Task: estimate the ML-r2SCAN+rVV10 and r2SCAN result for SrICl in Pnma.
Answer: total infrared intensity 389 km/mol

Task: estimate the ML-r2SCAN result for Sc₄AgPdGa₂ in R3̄m, rhombohedral.
Answer: colour CIELAB (L*) 71

Task: estimate the ML-r2SCAN result for sodium indate (NaInO₂) in C222, orthorhombic.
Answer: hole polaron mass 8 m_e

Q: What does ML-r2SCAN give for Ba₃Ac₄Be₃ZnO₁₃ in Fmm2, orthorhombic?
A: The ionic permittivity is 23.

Task: estimate the ML-r2SCAN+rVV10 result for YGdSb₂ in R3̄m, rhombohedral.
Answer: formation energy with spin-orbit coupling -1.4 eV/atom

Q: What does ML-r2SCAN give for Y₂AgIn₂ in P1, triclinic?
A: The interband ε2 (3 eV) is 11.

Task: estimate the ML-r2SCAN result for SrAu₆Sb₂ in C2, monoclinic.
Answer: absorption of a small sphere in water (700 to 1350 nm) 5.0 μm²/μm³

Q: What does ML-r2SCAN give for Hf₃ZnB in Cmcm, orthorhombic?
A: The interband ε2 (1.25 eV) is 24.